crystal	method	remark	tensile modulus [GPa]
amorphous Al₀.₇₅Si₀.₁₈B₀.₀₇O₀.₈₉₇N₀.₄₆₂	ML-r2SCAN+rVV10	a learned potential made the glass	173
amorphous 70.6TiO₂-22.5SiO₂-7Nb₂O₅ (mol%)	ML-r2SCAN+rVV10	a learned potential made the glass	96